Estimates from a network trained on simulations (not first-principles results).

According to ML-DFT (r2SCAN), gallium in aluminum at 550 K has a free energy of grain boundary segregation of -0.2 eV. According to ML-DFT (r2SCAN), sulfur in platinum at 550 K has a free energy of grain boundary segregation of -1.2 eV. At the ML-DFT (r2SCAN) level, boron in molybdenum at 900 K shows a free energy of grain boundary segregation of -2.9 eV. According to ML-DFT (r2SCAN), manganese in titanium at 550 K has a free energy of grain boundary segregation of -0.2 eV.